MgAu2HfO4 [P2/c], Cl on O's site; an ML model of the study of a defect (r²SCAN, against HSE06's band edges) (remark: further charges may be stable); energy of formation of the defect with the Fermi energy at the gap centre, in the growth limit that favours it: 3.13 eV
Zn4Se3S [P-43m, No. 215], Al on the Zn site (Al_Zn), in the growth that favours it most; ML-r²SCAN with HSE06 band edges (remark: further charges may be stable); ΔHf (EF = E_VBM + Eg/2): -0.23 eV
GeAsSe [Pnna, No. 52], S at an interstitial site (S_i); an ML model of the study of a defect (r²SCAN+rVV10, against HSE06's band edges) (remark: further charges may be stable); energy of formation of the defect with the Fermi energy at the gap centre, in the growth limit that favours it: 1.45 eV
Dy2ZnS4 [Pnma], Cl on S's site, in the growth that favours it most; ML-r²SCAN with HSE06 band edges (remark: further charges may be stable); ΔHf (EF = E_VBM + Eg/2): -0.05 eV
CaAlO(BO3) [No. 37], zinc at the boron position, at the chemical potential limit most favorable to the defect; ML-r²SCAN with HSE06 band edges (remark: further charges may be stable); ΔHf (EF = E_VBM + Eg/2): 1.97 eV
Lu2Si2O7 [P4_32_12, No. 96], C on the O site (C_O), in the growth that favours it most; ML-r²SCAN with HSE06 band edges (remark: further charges may be stable); ΔHf (EF = E_VBM + Eg/2): 4.31 eV
Sr2P2Se6 [P2_1/c, No. 14], Si on the P site (Si_P); an ML model of the study of a defect (r²SCAN, against HSE06's band edges, with one trapped carrier's self-interaction removed) (remark: further charges may be stable); energy of formation of the defect with the Fermi energy at the gap centre, in the growth limit that favours it: -0.02 eV
BiBaBS4 [C2/m, No. 12], La on the Ba site (La_Ba), in the growth that favours it most; ML-r²SCAN with HSE06 band edges (remark: further charges may be stable); ΔHf (EF = E_VBM + Eg/2): 0.04 eV
Ga4CO4 [Cmc2_1, No. 36], H at an interstitial site (H_i); an ML model of the study of a defect (r²SCAN, against HSE06's band edges, with one trapped carrier's self-interaction removed) (remark: further charges may be stable); energy of formation of the defect with the Fermi energy at the gap centre, in the growth limit that favours it: 0.35 eV
InCu5Si2Se8 [P1, No. 1], Li at an interstitial site (Li_i), in the growth that favours it most; ML-r²SCAN+rVV10 with HSE06 band edges (remark: further charges may be stable); ΔHf (EF = E_VBM + Eg/2): 0.99 eV
V2O9Se2 [P2_1/c, No. 14], Nb on the vanadium site (Nb_V), in the growth that favours it most; ML-r²SCAN+rVV10 with HSE06 band edges (remark: further charges may be stable); ΔHf (EF = E_VBM + Eg/2): 0.72 eV
GaBeTeP [Cc, No. 9], Mg on the Ga site (Mg_Ga); an ML model of the study of a defect (r²SCAN, against HSE06's band edges) (remark: further charges may be stable); energy of formation of the defect with the Fermi energy at the gap centre, in the growth limit that favours it: 0.44 eV
Ga3Cd2P3Se2 [Pca2_1, No. 29], Cd monovacancy (V_Cd), in the growth that favours it most; ML-r²SCAN+rVV10 with HSE06 band edges (remark: further charges may be stable); ΔHf (EF = E_VBM + Eg/2): 1.14 eV
Hf3Ba4O10 [I4/mmm, No. 139], Pt on the O site (Pt_O), in the growth that favours it most; ML-r²SCAN with HSE06 band edges (remark: further charges may be stable); ΔHf (EF = E_VBM + Eg/2): 3.46 eV
As2Se3 [C2/m, No. 12], F on the Se site (F_Se), in the growth that favours it most; ML-r²SCAN+rVV10 with HSE06 band edges (remark: further charges may be stable); ΔHf (EF = E_VBM + Eg/2): 0.77 eV
NaAgPdCl4 [Pcca], S on Cl's site; an ML model of the study of a defect (r²SCAN+rVV10, against HSE06's band edges) (remark: further charges may be stable); energy of formation of the defect with the Fermi energy at the gap centre, in the growth limit that favours it: 1.64 eV